| Crystal | Space group | Theory | Minimum Drude plasma frequency over polarization directions [eV] |
|---|---|---|---|
| Ti2MnCo3 | R-3m | ML-DFT-r2SCAN | 3.17 |
| ordered ScZnGe0.5Si0.5 | Pmmn | ML-DFT-r2SCAN | 3.10 |